Within ML-HSE06, a Si vacancy in BeCuSi₂N₄ (space group #82) (remark: further charges may be stable) is found to have a transition level above valence band (+1/0) of 1.17 eV. A Se atom occupying a P lattice site in CsZnPH₄Br₄ (space group #14) was studied in ML-r2SCAN with HSE06 band edges (remark: further charges may be stable), where its transition level above valence band (+1/0) equals 2.37 eV. An O vacancy in Al₂GeO₅ (space group #2) was studied in ML-DD-RSH-CAM (remark: further charges may be stable), where its transition level above valence band (+1/0) equals 3.99 eV. Within ML-HSE06, an O self-interstitial in Ag₃AlO₃ (space group #167) (remark: further charges may be stable) is found to have a transition level above valence band (+1/0) of 0.45 eV. A Zr atom occupying a Ho lattice site in HoCuS₂ (space group #62) was studied in ML-HSE06 (remark: further charges may be stable; 4f levels left out), where its transition level above valence band (+1/0) equals 1.80 eV. Within ML-r2SCAN with HSE06 band edges, interstitial H in AlTaO4 (space group Pbcn) (remark: further charges may be stable) is found to have a transition level above valence band (+1/0) of 4.45 eV. A Ca self-interstitial in RbCaNbS₄ (space group #11) was studied in ML-DD-RSH-CAM (remark: further charges may be stable), where its transition level above valence band (+1/0) equals 3.38 eV. Interstitial H in WSeS (space group P-6m2) was studied in ML-HSE06 (remark: further charges may be stable), where its transition level above valence band (+1/0) equals 1.12 eV. A Si atom occupying an Al lattice site in BaAl₂(P₂O₇)₂ (space group #2) was studied in ML-HSE06 (remark: further charges may be stable), where its transition level above valence band (+1/0) equals 6.27 eV. Within ML-r2SCAN with HSE06 band edges, Sb on Sn's site in Cu2CdSnSe2S2 (space group Fmm2) (remark: further charges may be stable) is found to have a transition level above valence band (+1/0) of 0.66 eV. A Hf atom occupying an Ac lattice site in Rb₃Ac₂AuS₄ (space group #14) was studied in ML-r2SCAN with HSE06 band edges (remark: further charges may be stable), where its transition level above valence band (+1/0) equals 1.64 eV. A F atom occupying an O lattice site in YCuO₂ (space group #166) was studied in ML-HSE06 (remark: further charges may be stable), where its transition level above valence band (+1/0) equals 2.63 eV.